Output of a DFT surrogate (not simulated directly)

Calculations on trigonal TiLaSbO6 [P312] with ML-r2SCAN+U yield a speed of sound (transverse waves) of 3.25 km s⁻¹.
Calculations on monoclinic GaYS3 [P2_1/c] with ML-r2SCAN yield a speed of sound (transverse waves) of 2.63 km s⁻¹.
With ML-r2SCAN, we obtain for monoclinic Ag9Zn3Sc16Mg12 [C2/m] a speed of sound (transverse waves) of 2.60 km s⁻¹.
Calculations on triclinic TaSrTeO6 [P-1] with ML-r2SCAN yield a speed of sound (transverse waves) of 2.47 km s⁻¹.
With ML-r2SCAN, we obtain for tetragonal AgSnLaSi2 [I-4m2] a speed of sound (transverse waves) of 2.09 km s⁻¹.
With ML-r2SCAN, we obtain for monoclinic La4Sr3O9 [Cc] a speed of sound (transverse waves) of 2.81 km s⁻¹.
With ML-r2SCAN, we obtain for orthorhombic AuCoSr [Pnma] a speed of sound (transverse waves) of 1.73 km s⁻¹.
Calculations on Hf5MgIn2Ga2Fe [R-3m] with ML-r2SCAN yield a speed of sound (transverse waves) of 2.10 km s⁻¹.
Calculations on La3Ti3O8Se2 [P21/m] with ML-r2SCAN+U yield a speed of sound (transverse waves) of 2.97 km s⁻¹.
Calculations on C4H14N2O11P2U [C2/c] with ML-r2SCAN+rVV10 yield a speed of sound (transverse waves) of 2.20 km s⁻¹.
With ML-r2SCAN, we obtain for Y12Sc6ZnCu2Au3 [Pmm2] a speed of sound (transverse waves) of 2.24 km s⁻¹.
With ML-r2SCAN, we obtain for orthorhombic PdCuCo3Ga2Al5Hf8 [Pmmm] a speed of sound (transverse waves) of 2.80 km s⁻¹.
With ML-r2SCAN, we obtain for rhombohedral Pt2ThNd2 [R-3] a speed of sound (transverse waves) of 1.27 km s⁻¹.
Calculations on hexagonal GaVTi2 [P-6m2] with ML-r2SCAN yield a speed of sound (transverse waves) of 3.20 km s⁻¹.
Calculations on tetragonal PtLa2O4 [I4/mmm] with ML-r2SCAN yield a speed of sound (transverse waves) of 2.48 km s⁻¹.
Calculations on monoclinic HoB5N6 [C2/m] with ML-r2SCAN yield a speed of sound (transverse waves) of 4.44 km s⁻¹.
Calculations on trigonal Ir4YbB4 [P321] with ML-r2SCAN yield a speed of sound (transverse waves) of 2.25 km s⁻¹.
Calculations on hexagonal Cu3MgK2CO3F9 [P-6c2] with ML-r2SCAN yield a speed of sound (transverse waves) of 2.32 km s⁻¹.
Calculations on monoclinic SnCd2Ba2As4 [C2/m] with ML-r2SCAN+rVV10 yield a speed of sound (transverse waves) of 2.06 km s⁻¹.
With ML-r2SCAN, we obtain for trigonal V7Al2TaGe2 [P-3m1] a speed of sound (transverse waves) of 3.39 km s⁻¹.
Calculations on Mg3Rh4Ge [I4/mmm] with ML-r2SCAN yield a speed of sound (transverse waves) of 3.21 km s⁻¹.
Calculations on triclinic AuSbF6 [P-1] with ML-r2SCAN yield a speed of sound (transverse waves) of 1.077 km s⁻¹.
Calculations on natisite-type lithium titanium silicate with ML-r2SCAN yield a speed of sound (transverse waves) of 4.75 km s⁻¹.
With ML-r2SCAN+rVV10, we obtain for triclinic V5H7C5Br2O2F [P-1] a speed of sound (transverse waves) of 2.18 km s⁻¹.
With ML-r2SCAN, we obtain for tetragonal Sn3AgCa4 [P4/mmm] a speed of sound (transverse waves) of 2.27 km s⁻¹.
Calculations on HoRe2 [P63/mmc] with ML-r2SCAN yield a speed of sound (transverse waves) of 1.82 km s⁻¹.
With ML-r2SCAN, we obtain for tetragonal Ga7Ge2Pt7Pb2 [P4_2/mmc] a speed of sound (transverse waves) of 1.60 km s⁻¹.
With ML-r2SCAN, we obtain for RbYb(BH4)4 [C2/c] a speed of sound (transverse waves) of 1.42 km s⁻¹.
Calculations on tetragonal AgNbMg2 [P4/mmm] with ML-r2SCAN yield a speed of sound (transverse waves) of 2.72 km s⁻¹.
With ML-r2SCAN+U, we obtain for monoclinic Fe2NiCu2O6 [P2_1/c] a speed of sound (transverse waves) of 3.34 km s⁻¹.
Calculations on Mg3Sc13Cu6Si4Ni8Ge14 [Cmm2] with ML-r2SCAN yield a speed of sound (transverse waves) of 3.49 km s⁻¹.
Calculations on orthorhombic WTi4C2 [Cmcm] with ML-r2SCAN yield a speed of sound (transverse waves) of 3.88 km s⁻¹.